Estimates only: a machine-learned model predicted what each named method would give, and no value below is a calculation or measurement. Some random noise has been added.

For the defect-pair binding energy (all species neutral, positive for attraction) for zinc-blende InP containing Co at a site normally held by In and F at an interstitial site as nearest neighbours, the surrogate HSE06 value is about 0.7 eV.
Going by surrogate HSE06, the binding energy (energy released when two neutral defects form a neutral pair) for the P_O substitutional defect directly beside Mn substituting for Si in hafnon, HfSiO4 should be 3.2 eV.
Note that the surrogate HSE06 pair binding energy (energy of the isolated neutral defects minus that of the neutral pair) for a single P atom replacing As as a nearest neighbour of S substituting for As in zinc-blende AlAs is about 0.6 eV.
Surrogate r2SCAN predicts the relaxed adhesion energy (work per area to split the interface, minimized over which surface keeps the impurity) for the In(101)/Hf-ended SrHfO3(101) (orthorhombic perovskite structure) stack with 1.2e15 Cl atoms per square centimetre between the layers (remark: not checked against measurements) to be 0.3 J/m2.
The relaxed work of separation (cost per unit area of detaching the film, with the impurity on the more favourable face) obtained with surrogate r2SCAN+rVV10 for an overlayer of Pd(111) on rutile-type OsO2(110) with an amount of S equivalent to 0.40 ML at the buried interface (remark: this method has passed no lab check, and failed one on pairs that react) is 2.2 J/m2.
The surrogate r2SCAN+rVV10 value of the relaxed film-substrate work of separation for Cd(0001) in contact with CaO(110) (rock salt structure) across an interface containing 3/4 ML of F (remark: this method failed a lab check: a work of adhesion's change between two substrates) is 2.5 J/m2.
Surrogate r2SCAN puts the interfacial segregation energy for Sr (fcc) on Si(110) with interstitial Nb at the interface (remark: an idealized interface) at -1.4 eV.
For a system consisting of the Ir(111)/α-silicon nitride-type Si3N4(0001) boundary decorated with S at a coverage of 0.11 ML (remark: not checked against measurements), the surrogate r2SCAN work of adhesion (energy per area to part the interface into relaxed surfaces, leaving the impurity where the energy is lower) is 1.2 J/m².
